Learned estimates of DFT results (not first-principles results)

Calculations on the (010) surface of Ni3Pt6InZn2Sb6 in Cmcm with ML-DFT-r2SCAN yield a ΔE_H* (r2SCAN) of -0.33 eV. Calculations on a (111)-oriented surface of PtAlGe in F-43m with ML-RPBE yield an O adsorption energy (RPBE) of -0.05 eV. Calculations on the (101) surface of Hf2V2C in I4/mmm with an ML model of the study of adsorption in HSE06+D4 (starting from r2SCAN's structures) yield a HSE06-D4 E$_{ad}$ of H of -1.36 eV. With ML-DFT-r2SCAN, we obtain for a (221)-oriented surface of TiNb$_3$C$_4$ in Pm-3m a ΔE_Cl* (r2SCAN) of -1.95 eV.